Machine-learning estimates, not calculations

crystal & functional & remark & result \\
\hline
PrMg$_2$ (100)/vanadium phosphide (10$\bar{1}$0) stack & ML-estimated r²SCAN+rVV10 & - & work per unit area to separate the interface into two free surfaces 2.64 J/m^2 \\
YIr$_2$ (100)/TiPtGe (100) stack & ML-estimated r²SCAN+rVV10 & this method failed a lab check: work of separation & work per unit area to separate the interface into two free surfaces 3.5 J/m^2 \\
SnF$_3$ (111)/boron subarsenide (0001) stack & ML-estimated r²SCAN+rVV10 & - & work per unit area to separate the interface into two free surfaces 1.89 J/m^2 \\
thallium (0001)/rock salt-type zirconium nitride (001) stack & ML-estimated r²SCAN+rVV10 & this method has passed no lab check, and failed one on pairs that react & reversible work per unit area to separate the interface into two free surfaces 1.17 J/m^2 \\
CaZn$_2$P$_2$ (10$\bar{1}$1)/barium hexafluorostannate (11$\bar{2}$0) stack & ML-estimated r²SCAN+rVV10 & - & work per unit area to separate the interface into two free surfaces 0.43 J/m^2 \\
Sc$_5$Ge$_3$ (10$\bar{1}$0)/titanium (0001) stack & ML-estimated r²SCAN+rVV10 & - & work per unit area to separate the interface into two free surfaces 3.6 J/m^2 \\
iron (110)/antifluorite-type sodium oxide (111) stack & ML-estimated r²SCAN+rVV10 & this method failed a lab check: a work of adhesion's change between two substrates & reversible work per unit area to separate the interface into two free surfaces 0.58 J/m^2 \\
tantalum monoboride (010)/indium (110) stack & ML-estimated r²SCAN+rVV10 & - & work per unit area to separate the interface into two free surfaces 3.17 J/m^2 \\
yttrium dodecaboride (100)/PdCu$_3$ (100) stack & ML-estimated r²SCAN+rVV10 & - & work per unit area to separate the interface into two free surfaces 3.54 J/m^2 \\
tantalum diboride (10$\bar{1}$1)/gadolinium antimonide (100) stack & ML-estimated r²SCAN+rVV10 & - & work per unit area to separate the interface into two free surfaces 1.88 J/m^2 \\
titanium disilicide (021) (Cmcm)/NaHoS$_2$ (0001) stack & ML-estimated r²SCAN+rVV10 & this method failed a lab check: work of separation & work per unit area to separate the interface into two free surfaces 0.37 J/m^2 \\
titanium digermanide (111)/technetium (10$\bar{1}$0) stack & ML-estimated r²SCAN+rVV10 & - & work per unit area to separate the interface into two free surfaces 3.6 J/m^2 \\
copper germanide (001)/PtSb (10$\bar{1}$0) stack & ML-estimated r²SCAN+rVV10 & - & work per unit area to separate the interface into two free surfaces 1.37 J/m^2 \\
I4/mmm ZrH2(112) on P21/c HfO2(10-1) & ML-estimated r²SCAN+rVV10 & this method failed a lab check: work of separation & work per unit area to separate the interface into two free surfaces 2.38 J/m^2 \\
CuPd (110)/Si-ended caesium chloride-type ruthenium monosilicide (111) stack & ML-estimated r²SCAN+rVV10 & this method has passed no lab check, and failed one on pairs that react & reversible work per unit area to separate the interface into two free surfaces 3.69 J/m^2 \\
Mo$_2$GaC (10$\bar{1}$0)/sodium iodide (100) stack & ML-estimated r²SCAN+rVV10 & this method failed a lab check: work of separation & work per unit area to separate the interface into two free surfaces 0.41 J/m^2 \\
palladium (111)/CuAl2-type ditantalum boride (101) stack & ML-estimated r²SCAN+rVV10 & this method has passed no lab check, and failed one on pairs that react & reversible work per unit area to separate the interface into two free surfaces 4.91 J/m^2 \\
palladium (111)/Y$_5$Si$_3$ (0001) stack & ML-estimated r²SCAN+rVV10 & - & work per unit area to separate the interface into two free surfaces 3.81 J/m^2 \\
NbRu (111)/gold (110) stack & ML-estimated r²SCAN+rVV10 & - & work per unit area to separate the interface into two free surfaces 3.94 J/m^2 \\
Im-3m Nb(110) on R-3c InF3(01-12) & ML-estimated r²SCAN+rVV10 & this method failed a lab check: work of separation & work per unit area to separate the interface into two free surfaces 2.4 J/m^2 \\
P21/m NbSe3(001) on Pnma GeS(001) & ML-estimated r²SCAN+rVV10 & this method failed a lab check: work of separation & work per unit area to separate the interface into two free surfaces 0.52 J/m^2 \\
zirconium monogermanide (001)/CaZn$_2$P$_2$ (0001) stack & ML-estimated r²SCAN+rVV10 & this method failed a lab check: work of separation & work per unit area to separate the interface into two free surfaces 1.66 J/m^2 \\
Ti$_3$O (10$\bar{1}$0)/protactinium (101) stack & ML-estimated r²SCAN+rVV10 & - & work per unit area to separate the interface into two free surfaces 3.7 J/m^2 \\
TlErS$_2$ (0001)/zirconium silicate (100) stack & ML-estimated r²SCAN+rVV10 & - & work per unit area to separate the interface into two free surfaces 0.24 J/m^2 \\
titanium (10$\bar{1}$1)/ZrPtGe (100) stack & ML-estimated r²SCAN+rVV10 & - & work per unit area to separate the interface into two free surfaces 4.17 J/m^2 \\
ε-GaSe (0001)/bismuth oxysulfide (011) stack & ML-estimated r²SCAN+rVV10 & - & work per unit area to separate the interface into two free surfaces 0.29 J/m^2 \\
P21/c Ca3WO6(010) on F-43m AlAs(110) & ML-estimated r²SCAN+rVV10 & - & work per unit area to separate the interface into two free surfaces 1.86 J/m^2 \\
Fd-3m Ge(100) on Fd-3m Si(111) & ML-estimated r²SCAN+rVV10 & - & work per unit area to separate the interface into two free surfaces 2.22 J/m^2 \\
MgTe$_2$O$_5$ (001)/scandium(III) sulfide (001) stack & ML-estimated r²SCAN+rVV10 & - & work per unit area to separate the interface into two free surfaces 0.81 J/m^2 \\
Cr$_3$C (011)/strontium oxide (100) stack & ML-estimated r²SCAN+rVV10 & this method failed a lab check: work of separation & work per unit area to separate the interface into two free surfaces 1.51 J/m^2 \\
P4/mmm CoPt(101) on P6/mmm HfB2(0001) & ML-estimated r²SCAN+rVV10 & - & work per unit area to separate the interface into two free surfaces 5.26 J/m^2 \\
hexagonal niobium nitride (10$\bar{1}$0)/FeAl$_6$ (111) stack & ML-estimated r²SCAN+rVV10 & - & work per unit area to separate the interface into two free surfaces 2.1 J/m^2 \\